| Formula | Space group | Method | Log moment slope with log volume |
|---|---|---|---|
| Y$_2$CoSnZn | Imm2 | ML-r²SCAN | 1.15 |
| MnIn$_2$AsSeO$_2$ | P4mm | ML-r²SCAN | 0.28 |
| Sr$_2$CoRuO$_6$ | C2/m | ML-r²SCAN | 0.20 |
| Ba4Mn2PdO10 | Cmce | ML-r²SCAN+U | 0.28 |
| Hf3CoRh2 | Cmmm | ML-r²SCAN | 1.24 |
| Cr$_2$In$_2$As$_2$WO$_{15}$ | I4$_1$22 | ML-r²SCAN+U | 0.23 |
| In$_5$Ni$_6$As$_5$ | P$\bar{3}$m1 | ML-r²SCAN+rVV10 | 3.41 |
| Cu3 Ga1 Mg1 O6 Sn1 | C2 | ML-r²SCAN+U | 0.17 |